1L BiOI contacted by NbN(100) / ML-r2SCAN+rVV10 with HSE06 band edges (remark: this method failed a lab check) / φBn: -0.77 eV
AuIn2S(0001) surface (R-3m) / an ML model of the study of adsorption in HSE06+D4 (starting from r2SCAN's structures) / E_ads(Cl) from HSE06+D4: -0.72 eV
La2Y3Ni2 (C2/m) / ML-optB86b-vdW / ΔHf: -0.18 eV atom⁻¹
a-Mg0.8Hf0.2O0.87N0.22 in contact with SiGe / ML-r2SCAN with hybrid band edges (remark: a learned potential made the glass; this method failed a lab check) / electron barrier height: 1.54 eV
Si-Se-As glass (43 at.% Se and 14 at.% As, balance Si) / an ML model of a learned potential / specific mass: 3.36 g/cm3
NaNbN2(0001) surface (R-3m) / ML-DFT-r2SCAN / E_surf: 1.16 J/m^2
Ti2CTe(2 0 -1) surface (C2) / ML-RPBE / RPBE ΔE_ads(*H): -0.42 eV
F-43m BP(110) on Fddd Sc2Te3(001) / ML-r2SCAN+rVV10 with HSE06 band edges / valence-band edge of BP above that of Sc2Te3: -0.67 eV
FeInF6 (P-1) / ML-r2SCAN+U and HSE06 / static εr: 6.9
Si0.25Ge0.75/Si0.9375Sn0.0625 heterojunction on a (110) Si substrate / ML-HSE06 + spin-orbit coupling (remark: this method failed a lab check) / conduction-band edge of Si0.9375Sn0.0625 above that of Si0.25Ge0.75: -0.19 eV
Ba3AgF7 (Cmcm) / ML-DFT-r2SCAN (remark: without LO-TO splitting) / ω_max(Γ): 371 cm⁻¹
Nb(110) coating on rutile-structured GeO2(110) / ML-r2SCAN+rVV10 with HSE06 band edges / φBn: 0.49 eV
P63/mmc V2AlC(0001) on P42/mnm TiO2(100) / ML-r2SCAN+rVV10 with HSE06 band edges (remark: this method failed a lab check) / φBn: 0.49 eV
Mo3Be2Pt (P4132) / ML-DFT-r2SCAN / K0: 256 GPa
amorphous Si49Mg26Y25 oxynitride with 11% N / ML-DFT-HSE06 (remark: a learned potential made the glass) / estimated E_gap (incl. tail states): 4.81 eV
Os2TiGe (Fm-3m) / ML-r2SCAN+rVV10 / K0: 284 GPa